Surrogate-model predictions

According to ML-HSE06 hybrid DFT, the (H(i)–Na(i)) defect complex in alpha-quartz silicon(IV) oxide (space group P3_221, #154) (remark: shallow levels aren't counted) has a transition level (+2/0) below E_c of 4.1 eV.

At the ML-HSE06 hybrid DFT level, the (Na(Al)–P(Al)) defect complex in wurtzite aluminium nitride (space group P6_3mc, #186) (remark: shallow levels aren't counted) shows a double donor level (+2/+1) below E_c of 5.23 eV.

At the ML-estimated HSE06 hybrid DFT level, a complex of substitutional Pd and a vanadium interstitial defect in diamond cubic elemental silicon (space group Fd-3m, #227) (remark: shallow levels aren't counted) shows an acceptor level (0/-1) below E_c of 0.21 eV.

According to ML-predicted HSE06 hybrid DFT, I on O's site next to interstitial F in ceria (CeO2) (space group Fm-3m) (remark: shallow levels aren't counted) has a triple donor level (+3/+2) below E_c of 2.94 eV.

At the surrogate HSE06 hybrid DFT level, the (La(Hf)–W(Hf)) defect complex in ferroelectric orthorhombic hafnium(IV) oxide (remark: shallow levels aren't counted) shows a double donor level (+2/+1) below E_c of 5.63 eV.

According to estimated HSE06 hybrid DFT, the (Ge(W)–Te(S)) defect complex in 2H-tungsten(IV) sulfide (remark: shallow levels aren't counted) has an acceptor level (0/-1) below E_c of 1.23 eV.

According to ML-predicted HSE06 hybrid DFT, the (Sr(Y)–Vac(Y)) defect complex in cubic yttrium sesquioxide (remark: shallow levels aren't counted) has a transition level (-1/-4) below E_c of 3.51 eV.

According to ML-HSE06 hybrid DFT, Cl on O's site next to N on O's site in cubic Sc2O3 (space group Ia-3) (remark: shallow levels aren't counted) has a double donor level (+2/+1) below E_c of 3.77 eV.

At the ML-predicted HSE06 hybrid DFT level, the (I(O)–C(i)) defect complex in zincite (zinc monoxide) (remark: shallow levels aren't counted) shows a triple donor level (+3/+2) below E_c of 1.97 eV.

According to estimated HSE06 hybrid DFT, W on Hf's site next to interstitial K in HfZrO4 (space group Pc) (an ordered alloy) (remark: shallow levels aren't counted) has a triple donor level (+3/+2) below E_c of 2.6 eV.

According to ML-HSE06 hybrid DFT, the (Fe(Si)–Zn(Si)) defect complex in zircon-type hafnium(IV) silicate (remark: shallow levels aren't counted) has a donor level (+1/0) below E_c of 6.3 eV.

According to ML-predicted HSE06 hybrid DFT, the (As(Ge)–N(i)) defect complex in diamond-cubic germanium (remark: shallow levels aren't counted) has a donor level (+1/0) below E_c of 0.68 eV.

At the ML-HSE06 hybrid DFT level, La on In's site next to interstitial C in bixbyite In2O3 (space group Ia-3) (remark: shallow levels aren't counted) shows a double donor level (+2/+1) below E_c of 0.25 eV.

According to ML-estimated HSE06 hybrid DFT, the (Cu(i)–Na(i)) defect complex in zinc-blende gallium monoarsenide (remark: shallow levels aren't counted) has a transition level (+2/0) below E_c of 0.37 eV.

At the surrogate HSE06 hybrid DFT level, the (C(O)–In(Mg)) defect complex in rock-salt magnesium monoxide (remark: shallow levels aren't counted) shows a transition level (+3/+1) below E_c of 4.8 eV.

At the ML-predicted HSE06 hybrid DFT level, the (Ga(O)–Ge(In)) defect complex in monoclinic indium gallium zinc oxide (InGaZnO4) (space group P2/m, #10) (an ordered alloy) (remark: shallow levels aren't counted) shows a transition level (+4/+2) below E_c of 1.6 eV.

At the ML-estimated HSE06 hybrid DFT level, the (C(Al)–In(Al)) defect complex in alpha-aluminum(III) oxide (space group R-3c, #167) (remark: shallow levels aren't counted) shows a donor level (+1/0) below E_c of 3.39 eV.

According to ML-HSE06 hybrid DFT, the (Ga(Si)–Te(Si)) defect complex in 4H-carborundum (space group P6_3mc, #186) (remark: shallow levels aren't counted) has an acceptor level (0/-1) below E_c of 0.42 eV.

According to ML-predicted HSE06 hybrid DFT, the (Al(Sn)–F(i)) defect complex in rutile tin(IV) oxide (space group P4_2/mnm, #136) (remark: shallow levels aren't counted) has a double acceptor level (-1/-2) below E_c of 0.96 eV.

At the ML-HSE06 hybrid DFT level, the (Cl(N)–W(B)) defect complex in hexagonal boron nitride (remark: shallow levels aren't counted) shows a triple donor level (+3/+2) below E_c of 4.2 eV.

According to ML-HSE06 hybrid DFT, Ge on Mo's site next to In on Mo's site in 2H-MoS2 (space group P63/mmc) (remark: shallow levels aren't counted) has a triple acceptor level (-2/-3) below E_c of 0.51 eV.

At the ML-estimated HSE06 hybrid DFT level, the (Y(Ga)–Zn(Ga)) defect complex in wurtzite gallium mononitride (space group P6_3mc, #186) (remark: shallow levels aren't counted) shows an acceptor level (0/-1) below E_c of 2.8 eV.

At the surrogate HSE06 hybrid DFT level, the (Lu(Ga)–N(O)) defect complex in monoclinic gallium sesquioxide (remark: shallow levels aren't counted) shows a transition level (+4/+2) below E_c of 3.42 eV.